Surrogate-model predictions

| Formula | Functional | Remark | Result |
|---|---|---|---|
| film of LaAsTe(101) (Pnma) on LaSeF(10-10) (P63/mmc) | estimated r²SCAN+rVV10 | - | ideal work of separation (W_sep) 0.58 J/m^2 |
| film of FeRh(110) (Pm-3m) on TaN(10-11) (P-62m) | estimated r²SCAN+rVV10 | - | ideal work of separation (W_sep) 3.37 J/m^2 |
| Zn(0001) on a MoC(10−11) (tungsten carbide type) substrate | estimated r²SCAN+rVV10 | this method has passed no lab check, and failed one on pairs that react | separation work 2.48 J/m^2 |
| film of ThRh3(100) (Pm-3m) on CuAu(001) (P4/mmm) | estimated r²SCAN+rVV10 | - | ideal work of separation (W_sep) 4.92 J/m^2 |